amorphous Nb38Hf36Ti14La12 oxide
functional: ML-r2SCAN with HSE06's shift
remark: a learned potential made the glass; this method failed a lab check
estimated Tauc gap: 4.3 eV

MgZn2Se3 (#9), Br_Se center, in the growth that favours it most
functional: ML-r2SCAN with HSE06 band edges
remark: further charges may be stable
formation energy with Fermi level in mid gap: 0.2 eV

Sr2Nb2O7 (#227), (111) surface plane
functional: ML-r2SCAN
ionization potential: 5.1 eV

CsAuTe (#51), at 300 K
functional: ML-r2SCAN+rVV10
isotopically pure lattice thermal conductivity: 0.5 W/(m K)

amorphous Si13Sb7S80
functional: an ML model of a learned potential
density: 2.2 g/cm³

Ba3CuO4 (R-3c), (10-11) surface, from the bulk band edges
functional: ML-r2SCAN+U
ionization potential: 2.9 eV

crystalline Ti3YN4 on amorphous Al2O3 with 7 O/nm² between them
functional: ML-r2SCAN
remark: a learned potential made the glass; this method failed a lab check
effective work function: 5.4 eV

Ba2MgTe3 (#62)
functional: ML-r2SCAN
mean lattice thermal conductivity with one isotope of each element at 300 K by the Boltzmann equation in r2SCAN: 1.2 W/(m K)